Learned estimates of DFT results (not first-principles results).

amorphous W33Fe32Ta20Hf15 was studied in ML-r²SCAN (remark: a learned potential made the glass), where its density equals 14.88 g/cm³.
Within ML-r2SCAN+rVV10, quasi-harmonic to first order, hexagonal Re2WC [P-6m2, no. 187] is found to have a mean linear thermal expansion at 300 K by r2SCAN of 4.6 10⁻⁶/K.
trigonal InLaTeO6 [P-31c, no. 163] was studied in ML-r²SCAN, where its electronic permittivity equals 3.71.
Migration of the zinc vacancy in rhombohedral GaZnO2 [R-3m, no. 166] (ion charge: 1, path: the easiest) was studied in ML-HSE06 on a learned potential's paths, where its migration barrier equals 0.59 eV.
PtSn4 on Si(001) was studied in ML-r²SCAN, where its interface energy equals 0.70 J/m².
In0.3125Ga0.6875As0.5P0.5/AlP0.375As0.625 grown on InP(110) was studied in ML-HSE06 with spin–orbit coupling (remark: this method failed a lab check), where its electron barrier from the first layer into the second equals 0.41 eV.
Within ML-r²SCAN, tetragonal IrMn3 (101) [I4/mmm, no. 139] is found to have a work function of 3.89 eV.
Within ML-r2SCAN+rVV10, Na7Tl8GaC7O24 [P21/c] is found to have an electron effective mass of 0.89 m_e.
Within ML-r2SCAN+rVV10 with HSE06 band edges, Pt3Sn(111) on scheelite-type BaWO4(101) is found to have an electron barrier of 3.13 eV.
orthorhombic ZnCu2NiSb2 [I2_12_12_1, no. 24] was studied in ML-r2SCAN+rVV10, where its shear modulus equals 39.7 GPa.
tetragonal Zn2Ir4MnTi (112) [P4/mmm, no. 123] was studied in ML-GGA-PBEsol, where its surface energy equals 2.45 J/m2.
Ca0.5Ba0.5HfO3/PbTiO3 grown on NdGaO3(001) was studied in an ML model of a dielectric-dependent hybrid with spin–orbit coupling (remark: this method failed a lab check), where its hole barrier from the first layer into the second equals -1.53 eV.